Estimates, from a fitted model

The ML-estimated band-gap energy of Li4Ge5Sb8Se24 is 2.2 eV (room temperature). By comparison, the ML-estimated band gap of Al₂As₄K₈P₄Zn₅ is 1.72 electron volts.